Machine-learning estimates, not calculations

1. R-3m MgAl2Se4 (0001)/Fm-3m calcium fluoride (111): ML-r²SCAN+rVV10 work of interfacial separation 0.3 J m-2
2. P42/nmc HfO2(101) on P63mc AlN(0001)B: ML-r²SCAN+rVV10 work of interfacial separation 3.2 J m-2
3. P4_2/mnm iridium oxide (100)/P-62m Pd2Ge (10-10): ML-r²SCAN+rVV10 work of interfacial separation 2.2 J m-2
4. Zn(0001) on OsO2(101) (rutile structure): ML-r²SCAN+rVV10 (remark: this method has passed no lab check, and failed one on pairs that react) work of separation (WoS) 1.4 J m-2
5. C2/m Nb2Se(001) on R-3m GaGeTe(0001): ML-r²SCAN+rVV10 (remark: this method failed a lab check: work of separation) work of interfacial separation 0.4 J m-2
6. R-3m Bi3Se4 (0001)/R-3m NaInS2 (10-14): ML-r²SCAN+rVV10 (remark: this method failed a lab check: work of separation) work of interfacial separation 0.3 J m-2
7. Fm-3m Cu(100) on Pm-3m Ba3SnO(100): ML-r²SCAN+rVV10 work of interfacial separation 1.7 J m-2
8. I4/mmm TiGa3 (112)/P6_3/mmc titanium (10-11): ML-r²SCAN+rVV10 work of interfacial separation 3.7 J m-2